Machine-learning estimates, not calculations

β-Ga2O3, substitutional Sn on the Ga site in the first coordination shell of the Mo_Ga substitutional defect
functional: surrogate HSE06
charge-neutral pair binding energy: -0.03 eV

c-In2O3, nearest-neighbor pair of zinc replacing an indium atom and tellurium in place of one oxygen atom
functional: estimated HSE06
binding energy (positive if they attract) (Te_O(+4) + Zn_In(+1) → Te_O–Zn_In(+5)): 3.81 eV

ferroelectric orthorhombic HfO2, Hf monovacancy with substitutional Y on the Hf site as its nearest neighbour
functional: ML-HSE06
complex binding energy for total charge -3: -0.05 eV

wurtzite GaN, F on the N sublattice and the Mn_i defect on neighbouring sites
functional: ML-estimated HSE06
binding energy (positive if they attract) (F_N(0) + Mn_i(0) → F_N–Mn_i(0)): 1 eV

theta-Al2O3, I_O substitutional defect as a nearest neighbour of interstitial H
functional: estimated HSE06
equilibrium binding energy at the conduction band's bottom: 0.42 eV

4H-SiC, Lu at a site normally held by C adjacent to Si on the C sublattice
functional: surrogate HSE06
binding energy (positive if they attract) (between neutral defects): 0.48 eV

HfZrO4 (Pc), missing Zr atom paired with a N interstitial, an ordered alloy
functional: ML-predicted HSE06
association energy for v_Zr(-4) + N_i(+1) → v_Zr–N_i(-3): 2.5 eV

alpha-quartz SiO2, extra F atom between lattice sites adjacent to the S_O substitutional defect
functional: surrogate HSE06
binding energy (positive if they attract) (S_O(+2) + F_i(+1) → S_O–F_i(+3)): 2.83 eV

h-BN (P63/mmc), complex of Li replacing a B atom and Si replacing a B atom
functional: surrogate HSE06
complex binding energy for total charge -1: 2.39 eV

rock-salt MgO, Re_Mg substitution paired with Se on the O site
functional: ML-HSE06
binding energy evaluated at the valence band's top: -1.6 eV

sinoite (Si2N2O), Ga-on-O substitution and substitutional Al on the Si site side by side
functional: estimated HSE06
binding energy (attraction positive) for Al_Si(-1) + Ga_O(-3) → Al_Si–Ga_O(-4): -1.85 eV